# Values estimated by a neural network

With ML-DFT-HSE06, we obtain for ZrCO4 (space group #121) a high-frequency dielectric constant of 3.78.
Calculations on Zr–Si–B metallic glass (68 at.% Zr, 17 at.% Si and 15 at.% B) with ML-DFT-r2SCAN (remark: a learned potential made the glass) yield a mass density ρm of 5.96 g/cm^3.
With ML-DFT-r2SCAN, we obtain for InGa2Se4 (space group #44) a G of 16.8 GPa.
Calculations on Mg3Zn4Se3S (space group #146) with ML-DFT-r2SCAN yield a bulk modulus B0 of 54 GPa.
Calculations on the Ba3In2Sb4 (010) surface (space group #58) (from the bulk band edges) with ML-DFT-HSE06 yield an ionization potential of 2.84 eV.
With ML-r2SCAN+rVV10, we obtain for KBaAsS4 (space group #11) a hole eff. mass of 1.15 m_0.
With ML-DFT-HSE06, we obtain for LiMgTaO4 (space group #63) a high-frequency dielectric constant of 3.11.
Calculations on amorphous Si73Ta24Al3 oxide with an ML model of a learned potential yield a ρ_mass of 3.34 g/cm^3.
Calculations on Ba3SrPr4Te8 (space group #190) with ML-r2SCAN+rVV10 (remark: 4f levels left out) yield a predicted energy gap of 0.00 eV.
With ML-r2SCAN+rVV10 with HSE06 band edges, we obtain for C2/m CuAl(001) on Fd-3m C(100) (remark: this method failed a lab check) an n-type barrier height of 4.43 eV.
Calculations on the Rb2SrCa6Te5Ir2 (001) surface (space group #21) with ML-DFT-PBEsol yield a γ_surf of 0.30 J/m2.
Calculations on the amorphous SiO2/HfO2 interface modified by an oxide layer of 75 at.% Ba and 25 at.% Al on a cation basis with ML-DFT-r2SCAN (remark: a learned potential made the glass; this method failed a lab check; the HfO2 is largely crystalline) yield a gate threshold voltage shift of -1.076 V.